Crystal; Space group; Case; Theory; Remark; Result
NiAgMg3; I4mm; -; ML-DFT (r2SCAN); -; E_form -0.1 eV/atom
β-AlIn0.25Ga0.75O3/β-AlGaO3 heterostructure on β-Al0.25In0.25Ga1.5O3(−201); -; -; an ML model of a dielectric-dependent hybrid with spin–orbit coupling; this method failed a lab check; CBM of the second layer relative to the first layer 0.1 eV
ZrGa2 on BAs(001); -; -; ML-r2SCAN with HSE06 band edges; this method failed a lab check; n-SBH 1.1 eV
YRu4Al3; Cm; -; ML-DFT (r2SCAN); -; estimated bandgap energy 0.0 eV
Au5B2P; I4/mcm; neutral P vacancy, P-rich; ML-DFT (r2SCAN); -; formation energy E_f 0.4 eV
PtO2(010) covered by GeSb2Te4(0001); -; -; ML-r2SCAN+rVV10 with HSE06 band edges; -; VBM of the film relative to the substrate 1.2 eV
Ag(110)–single-layer antimonene interface; -; -; ML-r2SCAN+rVV10 with HSE06 band edges; this method failed a lab check; n-SBH 0.6 eV
Na3Y4AgSe4S4; C2/m, #12; (131) face; ML-DFT (r2SCAN); -; IP 5.0 eV
amorphous Si56Y30W14 oxide; -; -; ML-r2SCAN+rVV10; a learned potential made the glass; elastic modulus 69 GPa
beryllium phosphide; P-3m1, #164; temperature: 300; ML-DFT (r2SCAN); -; isotopically pure average lattice thermal conductivity at 300 K (r2SCAN, BTE) 14 W/(m·K)
Si19Al11.4Ta4.1O65.5 glass; -; -; ML-hybrid DFT (HSE06); a learned potential made the glass; estimated band gap including tail states 5.2 eV
GeSbS glass (atomic ratio Ge:Sb:S = 9:19:72); -; -; ML-hybrid DFT (HSE06); a learned potential made the glass; estimated band gap (tail states excluded) 2.4 eV
AlGaN2(0001) contacted by ZrGe2; -; -; ML-DFT (r2SCAN); -; specific interfacial energy 1.1 J/m^2
SnSbTeSe glass (atomic ratio Sn:Sb:Te:Se = 9:12:3:76); -; -; ML-r2SCAN+rVV10; a learned potential made the glass; elastic modulus 17 GPa
In3AlP4; I-42m; interstitial Ag; an ML model of the study of a defect (r2SCAN, against HSE06's band edges); further charges may be stable; defect formation energy for a midgap Fermi level, minimized over the allowed atomic chemical potentials 1.8 eV
WNiPt; Fddd, #70; -; ML-DFT-PBEsol; -; E_form -0.2 eV/atom
Ba3Pt7Pd2; R-3m, #166; -; ML-DFT (r2SCAN); -; ρ(300 K) 49 μΩ·cm
AcHgAs2; Imm2, #44; -; ML-r2SCAN+rVV10; -; K0 61 GPa
3C-SiC(110) contacted by TiN; -; -; ML-DFT (r2SCAN); -; specific interfacial energy 2.6 J/m^2
Nb7V2Sn2C7N; P3m1, #156; -; ML-DFT (r2SCAN); -; E_form -0.6 eV/atom
Ga2CuSnRh2; P42/mmc, #131; (100) face; ML-DFT (r2SCAN); -; E_vac − EF 4.5 eV
β-Al1.25Ga0.75O3/β-Al0.5In0.5GaO3 heterostructure on β-Al1.25In0.25Ga0.5O3(−201); -; -; an ML model of a dielectric-dependent hybrid with spin–orbit coupling; this method failed a lab check; CBM of the second layer relative to the first layer -1.0 eV
Sr2La3Si7; P-62m; -; ML-DFT (r2SCAN); -; E_form -0.7 eV/atom
Hf3RuZr2; Cm; -; ML-DFT (r2SCAN); -; estimated bandgap energy 0.0 eV